Within ML-r2SCAN+U, the (10-12) surface of trigonal TiMgO3 (P3, #143) (from the bulk band edges) is found to have an ionization potential (IP) of 7.63 eV. The (001) surface of monoclinic CrAgF4 (P2_1/c, #14) (from the bulk band edges) was studied in ML-HSE06 hybrid DFT, where its ionization potential (IP) equals 7.13 eV. The (013) surface of orthorhombic SnCa2Te4 (Pnma, #62) (from the bulk band edges) was studied in ML-HSE06 hybrid DFT, where its ionization potential (IP) equals 5.85 eV. The (010) surface of Rb5BaTaV2Se10 (C2/m) (from the bulk band edges) was studied in ML-HSE06 hybrid DFT, where its ionization potential (IP) equals 4.42 eV.